{"compound": "triclinic SbAg2VO6", "space_group": "P-1", "method": "ML-r²SCAN", "electron effective mass m* [m_e]": 1.87}
{"compound": "non-crystalline (SiO2)0.713(SrO)0.223(Al2O3)0.064", "method": "ML-r²SCAN", "remark": "a learned potential made the glass", "estimated Eg including tail states [eV]": 4.41}